Estimated by a model fitted to DFT

## monoclinic ZrO2 (P21/c), In on Zr's site next to Sn on Zr's site
ML-estimated HSE06 results
binding energy with the Fermi level at the host's own trapped hole's level: 0.04 eV

## β-Ga2O3, single Ga interstitial as a nearest neighbour of Ta on the Ga sublattice
surrogate HSE06 results
binding energy (positive if they attract) (Ta_Ga(+1) + Ga_i(+2) → Ta_Ga–Ga_i(+3)): 0.37 eV

## C (Fd-3m), Co_i interstitial beside Zn substituting for C
estimated HSE06 results
fixed-charge binding energy for Zn_C(-1) + Co_i(+1) → Zn_C–Co_i(0): 2.76 eV

## ferroelectric orthorhombic HfO2, interstitial C next to interstitial Li
estimated HSE06 results
defect-pair binding energy for C_i(0) + Li_i(+1) → C_i–Li_i(+1): 0.38 eV

## hexagonal La2O3, P_O-Sr_La pair
ML-HSE06 results
complex binding energy with E_F at the conduction band's bottom: -0.05 eV

## α-Al2O3, Cu_i-Cu_i complex
ML-predicted HSE06 results
complex binding energy for total charge +2: 0.05 eV

## rutile SnO2 (P42/mnm), interstitial C next to interstitial O
ML-predicted HSE06 results
charge-neutral pair binding energy: 2.69 eV

## 4H-SiC, Ti on the C sublattice and the F_i defect on neighbouring sites
ML-predicted HSE06 results
association energy for Ti_C(0) + F_i(+1) → Ti_C–F_i(+1): 1.78 eV